Ge2Pd3Ag (Cmmm) was studied in ML-r2SCAN meta-GGA, where its E_form equals -0.2 eV/atom. Within ML-r2SCAN meta-GGA, Nb2Ru (No. 164) is found to have an E_form of -0.2 eV/atom.